crystal; symmetry; theory; result
K2Ba2US6; C2/m; ML-r2SCAN; ion-clamped dielectric constant (r²SCAN) 4.4
Fe2ZnRuO6; C2/m; ML-HSE06; high-frequency dielectric constant 6.0
BaSrLuBiO6; P21; ML-HSE06; high-frequency dielectric constant 4.1
C18H14ClNO3; P21; ML-HSEsol; high-frequency dielectric constant 2.9
Li5NAt2; Immm; ML-r2SCAN; ion-clamped dielectric constant (r²SCAN) 4.3
Au2RuF6; P21/c; ML-HSE06; high-frequency dielectric constant 3.8
Rb2CdTiO4; I-4; ML-r2SCAN; ion-clamped dielectric constant (r²SCAN) 3.1
Zn4MnSe5; Cm; ML-HSE06; high-frequency dielectric constant 5.9
K2GeCl6; P321; ML-HSE06; high-frequency dielectric constant 2.8
Ba2YSbH2S4; Pnma; ML-r2SCAN; high-frequency dielectric constant 5.9
Mg8Cd8OTe8Se7; P1; ML-r2SCAN; ion-clamped dielectric constant (r²SCAN) 5.9
C3H6O2; Pnma; ML-r2SCAN; high-frequency dielectric constant 2.3
Cs4RuO4; C2/m; ML-r2SCAN; high-frequency dielectric constant 4.1
BaSr2Ti2GeO9; P4/mmm; ML-r2SCAN; high-frequency dielectric constant 5.3
BOF; R-3m; ML-r2SCAN; ion-clamped dielectric constant (r²SCAN) 2.0
BaO; Pmn21; ML-HSE06; high-frequency dielectric constant 3.6
Mg3TiSn2N6; Pmc21; ML-r2SCAN; high-frequency dielectric constant 5.5
HoGaO3; Ia-3; ML-r²SCAN+U and HSE06; high-frequency dielectric constant 3.7
C4H4B2N20; P-1; ML-r²SCAN and r²SCAN+rVV10; high-frequency dielectric constant 2.9
LaGd7O12; C222; ML-HSE06; high-frequency dielectric constant 3.7
Ba7Gd2PbW2O17; Cc; ML-r²SCAN+U and HSE06; high-frequency dielectric constant 4.2
CaV3AuO9; R3; ML-HSE06, on the structure from r²SCAN+U; high-frequency dielectric constant 4.5
CaTi2O5; Cmcm; ML-HSE06; high-frequency dielectric constant 4.2
MgHfSi2O7; C2; ML-r2SCAN; high-frequency dielectric constant 3.1